{"compound": "trigonal ordered Li2Zr0.5Ti0.5N2", "space_group": "#164", "method": "ML-HSE06 hybrid DFT", "predicted band gap E_g [eV]": 1.91}
{"compound": "orthorhombic SnFe3La4O16", "space_group": "#35", "method": "ML-GW (G0W0@r²SCAN)", "predicted band gap E_g [eV]": 1.53}
{"compound": "monoclinic In2NiO7", "space_group": "#4", "method": "ML-HSE06 hybrid DFT", "predicted band gap E_g [eV]": 2.19}
{"compound": "monoclinic V2Cr2In3KCl12", "space_group": "#5", "method": "ML-HSE06 hybrid DFT", "predicted band gap E_g [eV]": 2.25}
{"compound": "TlBaPoCl", "space_group": "R3m", "method": "ML-HSE06 hybrid DFT", "predicted band gap E_g [eV]": 2.04}
{"compound": "monoclinic Cd2Ta2Mg2O11", "space_group": "#14", "method": "ML-GW (G0W0@r²SCAN)", "predicted band gap E_g [eV]": 4.75}
{"compound": "monoclinic CuTiAs2O8", "space_group": "#11", "method": "ML-HSE06 hybrid DFT", "predicted band gap E_g [eV]": 4.11}
{"compound": "Zr3ON", "space_group": "R3c", "method": "ML-HSE06 hybrid DFT", "predicted band gap E_g [eV]": 0.00}
{"compound": "GaOI", "space_group": "P4/ncc", "method": "ML-HSE06 hybrid DFT", "predicted band gap E_g [eV]": 2.10}
{"compound": "monoclinic GaCa3N3", "space_group": "#14", "method": "ML-HSE06 hybrid DFT", "predicted band gap E_g [eV]": 3.26}
{"compound": "cubic ordered Cs0.3K0.3Rb0.4F", "space_group": "#221", "method": "ML-DD-RSH-CAM with spin-orbit coupling", "predicted band gap E_g [eV]": 10.82}
{"compound": "trigonal Ga3Hf2Y", "space_group": "#147", "method": "ML-HSE06 hybrid DFT", "predicted band gap E_g [eV]": 0.00}
{"compound": "monoclinic Sn2PbO3", "space_group": "#5", "method": "ML-HSE06 hybrid DFT", "predicted band gap E_g [eV]": 1.33}
{"compound": "triclinic W4La2SO14", "space_group": "#2", "method": "ML-HSE06 hybrid DFT", "predicted band gap E_g [eV]": 3.53}
{"compound": "monoclinic YSeCl2", "space_group": "#11", "method": "ML-HSE06 hybrid DFT", "predicted band gap E_g [eV]": 1.83}
{"compound": "cubic RhIn8S8", "space_group": "#225", "method": "ML-HSE06 hybrid DFT", "predicted band gap E_g [eV]": 0.00}
{"compound": "triclinic Rb3Li8As5W2O19", "space_group": "#2", "method": "ML-HSE06 hybrid DFT", "predicted band gap E_g [eV]": 4.24}
{"compound": "triclinic GaNa6As3", "space_group": "#2", "method": "ML-HSE06 hybrid DFT", "predicted band gap E_g [eV]": 1.18}
{"compound": "P2Se", "space_group": "R-3m", "method": "ML-HSE06 with spin-orbit coupling", "predicted band gap E_g [eV]": 0.19}
{"compound": "hexagonal IrTc2N", "space_group": "#187", "method": "ML-HSE06 hybrid DFT", "predicted band gap E_g [eV]": 0.00}
{"compound": "monoclinic Ca2Tl2O5", "space_group": "#12", "method": "ML-HSE06 hybrid DFT", "predicted band gap E_g [eV]": 1.80}
{"compound": "tetragonal PbTm2Te", "space_group": "#141", "method": "ML-HSE06 hybrid DFT", "remark": "4f levels left out", "predicted band gap E_g [eV]": 0.00}
{"compound": "Cu2InBSe4", "space_group": "P63", "method": "an ML model of an optimally tuned hybrid with spin-orbit coupling", "predicted band gap E_g [eV]": 1.73}
{"compound": "Ga4SnS3", "space_group": "I4/mcm", "method": "ML-HSE06 hybrid DFT", "predicted band gap E_g [eV]": 0.00}